TlNiS<sub>2</sub>O<sub>8</sub> (C2/m); ML-r2SCAN+U; ω<sub>p</sub> 1.12 eV
Mo<sub>2</sub>C(010)/CaMg<sub>2</sub>N<sub>2</sub>(10-11), coincidence cell 2; ML-r2SCAN+rVV10 (remark: this method failed a lab check); ideal work of separation (W<sub>sep</sub>) 2.03 J m-2
sodium disilicate (Na<sub>2</sub>Si<sub>2</sub>O<sub>5</sub>) (Pbcm); ML-r2SCAN and HSE06; static dielectric constant ε<sub>0</sub> 5.01
Hf(0001)/Ba<sub>2</sub>Bi<sub>2</sub>O<sub>5</sub>(10-1); ML-r2SCAN+rVV10 (remark: this method failed a lab check); ideal work of separation (W<sub>sep</sub>) 2.96 J m-2
melt-quenched amorphous Si<sub>0.62</sub>Ge<sub>0.23</sub>Mg<sub>0.15</sub>O<sub>1.85</sub>; ML-r2SCAN+rVV10 (remark: a learned potential made the glass); E-modulus 66 GPa
TiCa<sub>3</sub>B<sub>12</sub>O<sub>23</sub> (Pc); ML-r2SCAN; bulk modulus B<sub>0</sub> 96 GPa
Sr<sub>6</sub>YRhAl<sub>6</sub>O<sub>18</sub> (P-1); ML-r2SCAN (remark: without LO-TO splitting); highest-frequency Γ mode without LO–TO splitting 881 cm-1
MgBeSe2 (Pna21); ML-r2SCAN+rVV10; hole effective mass m<sub>p</sub>* 1.04 m_e
ordered AuGa<sub>0.5</sub>Al<sub>0.5</sub>S<sub>2</sub> (I-4), gold vacancy (V<sub>Au</sub>); ML-r2SCAN with HSE06 band edges (remark: further charges may be stable); E(−1/0) - E<sub>VBM</sub> 0.09 eV
WTa<sub>2</sub>O<sub>7</sub> (C2/c); ML-r2SCAN+U+rVV10; estimated energy band gap 0.69 eV
Sn<sub>2</sub>S<sub>9</sub> (C2/c); ML-r2SCAN+rVV10; modulus of rigidity 8.1 GPa
junction between Ga<sub>0.875</sub>In<sub>0.125</sub>As and Ga<sub>0.6875</sub>In<sub>0.3125</sub>P, (001) orientation, at the in-plane lattice constant of GaP; ML-HSE06 with spin–orbit coupling (remark: this method failed a lab check); CBM of the second layer relative to the first layer 0.17 eV
Cu<sub>2</sub>InHf<sub>3</sub> (P4/mmm); ML-r2SCAN; modulus of rigidity 46.0 GPa
PbK<sub>2</sub>Br<sub>4</sub> (Cmmm); ML-r2SCAN+rVV10; formation enthalpy -1.56 eV per atom
SrGa2O4 (Pnma), carriers: electrons; ML-HSE06 with spin-orbit coupling where it matters; average electron effective mass 0.31 m_e
Ag<sub>5</sub>YSr<sub>2</sub>Se<sub>6</sub> (C2/m); ML-r2SCAN+rVV10; estimated energy band gap 1.29 eV
ordered K<sub>1.5</sub>Na<sub>0.5</sub>CdF<sub>4</sub> (P2<sub>1</sub>/c); ML-r2SCAN (remark: without LO-TO splitting); highest-frequency Γ mode without LO–TO splitting 442 cm-1
ordered Cd<sub>0.2</sub>Zn<sub>0.8</sub>O (I-4m2); ML-r2SCAN; static dielectric constant ε<sub>0</sub> 10.3
AlPtNb(110) surface (Imma); ML-r2SCAN; specific surface energy 2.33 J m-2
α-aluminum, dilute La impurity; ML-r2SCAN; heat of solution ΔH<sub>sol</sub> from the pure element 0.45 eV
Ga<sub>2</sub>Hf<sub>2</sub>O<sub>7</sub> deposited on Si; ML-r2SCAN with hybrid band edges (remark: a learned potential made the glass; this method failed a lab check); CBM of the insulator relative to the semiconductor 0.71 eV
Al<sub>2</sub>CuBa<sub>2</sub>F<sub>14</sub> (C2/c); ML-r2SCAN+U; average electron effective mass 17.0 m_e
Mn<sub>9</sub>ReH<sub>18</sub>Os<sub>2</sub> (F-43m); ML-r2SCAN; hole effective mass m<sub>p</sub>* 5.1 m_e
AlTlCr2O8 (Pnma), (001) surface, from the bulk band edges; ML-r2SCAN+U; E<sub>vac</sub> − E<sub>VBM</sub> 7.55 eV